| Formula | Symmetry | Case | Method | Remark | Result |
|---|---|---|---|---|---|
| Y2(SO4)3 | R-3c | - | ML-DFT (r2SCAN) | - | average electron effective mass 3.8 m_0 |
| hexagonal AlN(10-10) with a hexagonal CrSb(0001) overlayer | - | - | ML-r²SCAN+rVV10 with HSE06 band edges | this method failed a lab check | electron injection barrier 2.60 eV |
| SrCa5Ac4La | P4/mmm | - | ML-DFT (r2SCAN) | - | estimated E_gap 0.00 eV |
| Rh3Ge | P63/mmc | - | ML-r²SCAN, quasi-harmonic to first order | - | direction-averaged linear expansion coefficient αL(300 K) computed with the r2SCAN functional 11.1 ppm/K |
| Ba3CaAl5Ga6Ag20 | P4/mmm | (101) surface | ML-DFT (r2SCAN) | - | meta-GGA (r2SCAN) adsorption energy for *O -1.29 eV |
| amorphous Si56Al15In15Ti14 oxynitride with 20% N | - | - | ML-r²SCAN with HSE06's shift | a learned potential made the glass; this method failed a lab check | estimated E_Tauc 3.85 eV |
| amorphous Al80Si20 oxynitride with 14% N | - | - | ML-r²SCAN with HSE06's shift | a learned potential made the glass; this method failed a lab check | estimated E_Tauc 5.35 eV |
| MnFe5Si2 | P4/mmm | - | ML-DFT (r2SCAN) | - | E_f -0.18 eV atom⁻¹ |
| Li12SiGe2 | I4/m | (1 2 0)-oriented surface | ML-DFT (r2SCAN) | - | meta-GGA (r2SCAN) adsorption energy for *Cl -2.83 eV |
| Zr | P63/mmc | Cr at infinite dilution | ML-DFT (r2SCAN) | - | heat of solution with respect to the pure elemental solute 0.77 eV |
| amorphous SiO2/HfO2 with a mixed-oxide dipole layer (50% Be, 50% Sr) | - | - | ML-DFT (r2SCAN) | a learned potential made the glass; this method failed a lab check; the HfO2 is largely crystalline | ΔVth -0.661 V |
| Cr2S3 | Fddd | (001) surface, from the bulk band edges | ML-DFT (r2SCAN) | - | valence band maximum below the vacuum level 5.63 eV |
| CsNa2AuO2 | Pnnm | (101) surface | ML-DFT (r2SCAN) | - | surface formation energy 0.37 J/m2 |
| BaSe3O8 | P42/m | (0 0 1)-oriented surface, from the bulk band edges | ML-DFT (r2SCAN) | - | valence band maximum below the vacuum level 6.89 eV |
| a-Ba0.56Cu0.44 | - | - | ML-DFT (r2SCAN) | a learned potential made the glass; the modulus is about 15% above a fully relaxed glass's | Young's modulus (Y) 18.9 GPa |
| YNiB2 | Pnma | - | ML-DFT (r2SCAN) | - | estimated E_gap 0.00 eV |